{"compound": "AlGaN₂(010) (Pmc2₁) [wurtzite (10-10)] grown on YF₃(101) (Pnma)", "method": "ML-r²SCAN+rVV10 with HSE06 band edges", "VBO (AlGaN₂ relative to YF₃) [eV]": 4.51}